Surrogate-model predictions

When Ba_W-Ti_W in 2H-WSe2 is calculated with estimated HSE06, the E_bind (positive means attraction) for Ba_W^{1-} + Ti_W^{2-} → (Ba_W–Ti_W)^{3-} is -0.1 eV.
We ran ML-predicted HSE06 on O_Si-F_i in 3C-SiC (F-43m, cubic) and found that its E_bind (positive means attraction) for O_Si^{1+} + F_i^{1-} → (O_Si–F_i)^{0} is 2.53 eV.
We ran ML-predicted HSE06 on Ga on P's site next to Na on In's site in zinc-blende InP (F-43m) and found that its E_bind (positive means attraction) for Ga_P^{1+} + Na_In^{1-} → (Ga_P–Na_In)^{0} is 1.63 eV.
When Ga_Si-Be_i in zincblende Si0.5Ge0.5 (alloy in an ordered configuration) is calculated with ML-predicted HSE06, the E_bind (positive means attraction) for neutral defects is 0.67 eV.
When Ge_C-V_C in C (Fd-3m, cubic) is calculated with estimated HSE06, the E_bind (positive means attraction) for neutral defects is 6.32 eV.
We ran ML-HSE06 on La on Ga's site next to N on O's site in beta-Ga2O3 (C2/m) and found that its E_bind (positive means attraction) for La_Ga^{0} + N_O^{2+} → (La_Ga–N_O)^{2+} is -0.07 eV.
We ran ML-predicted HSE06 on Ca on B's site next to Sc on B's site in cubic BAs (F-43m) and found that its E_bind (positive means attraction) for Ca_B^{1+} + Sc_B^{0} → (Ca_B–Sc_B)^{1+} is 0.45 eV.
When B_Ga-Na_Ga in GaAs (gallium arsenide) is calculated with ML-HSE06, the E_bind (positive means attraction) for B_Ga^{0} + Na_Ga^{0} → (B_Ga–Na_Ga)^{0} is 0.36 eV.
We ran surrogate HSE06 on In_Zr-V_Zr in ordered Hf0.5Zr0.5O2 (Pc, monoclinic) (alloy in an ordered configuration) and found that its E_bind (positive means attraction) for In_Zr^{1-} + V_Zr^{1-} → (In_Zr–V_Zr)^{2-} is 0.15 eV.
When Na_Sn-Zn_Sn in rutile SnO2 is calculated with ML-estimated HSE06, the E_bind (positive means attraction) for Na_Sn^{0} + Zn_Sn^{0} → (Na_Sn–Zn_Sn)^{0} is 1.76 eV.
We ran surrogate HSE06 on Ga on Zn's site next to interstitial Cr in zinc-blende ZnSe (F-43m) and found that its E_bind (positive means attraction) for Ga_Zn^{1+} + Cr_i^{0} + e⁻ → (Ga_Zn–Cr_i)^{0} is 0.37 eV.
We ran ML-estimated HSE06 on Al on Si's site next to N on O's site in alpha-quartz SiO2 (P3221) and found that its E_bind (positive means attraction) for neutral defects is 1.55 eV.
When Nb_Zr-Na_i in zircon-type ZrSiO4 is calculated with estimated HSE06, the E_bind (positive means attraction) for Nb_Zr^{1-} + Na_i^{1+} → (Nb_Zr–Na_i)^{0} is 0.82 eV.
When Pd_Si-Cr_i in Si is calculated with surrogate HSE06, the E_bind (positive means attraction) for Fermi energy at the conduction band edge is 1.35 eV.
We ran ML-HSE06 on V_O-Be_i in ZnO (zinc oxide) and found that its E_bind (positive means attraction) for neutral defects is 0.34 eV.
When Mg on Zr's site next to interstitial vanadium (V, which isn't a vacancy) in monoclinic ZrO2 (P21/c) is calculated with ML-estimated HSE06, the E_bind (positive means attraction) for neutral defects is 6.18 eV.